Rough figures, taken from calculations and perturbed at random

wurtzite GaN [P63mc], Cd on Ga's site next to Cd on Ga's site; approximate HSE06; stabilization energy of the pair in Cd_Ga(0) + Cd_Ga(+1) → Cd_Ga–Cd_Ga(+1): 0.28 eV
monoclinic HfO2, complex of one F atom in an interstitial position and Y at a site normally held by Hf at nearest-neighbour separation; approximate HSE06 (remark: Y_Hf–F_i(+1) can rearrange into a lower defect; Y_Hf–F_i(+1) is lower with its parts further apart; the host may rearrange around Y_Hf–F_i(+1); a lower state of Y_Hf–F_i(+1) may be missing; Y_Hf–F_i can rearrange into a lower defect; the host may rearrange around Y_Hf(+1); F_i(+1) can rearrange into a lower defect; F_i can rearrange into a lower defect); binding energy with the Fermi level at the host's own trapped hole's level: 0.9 eV
α-Al2O3, nearest-neighbour pair of a single Cl atom replacing O and the V_Al defect; approximate HSE06 (remark: Cl_O–v_Al can rearrange into a lower defect; v_Al can rearrange into a lower defect); binding energy (positive if they attract) (between neutral defects): 9.85 eV
diamond (C), Be_C-S_C pair; approximate HSE06; binding energy evaluated at the valence band's top: 2.85 eV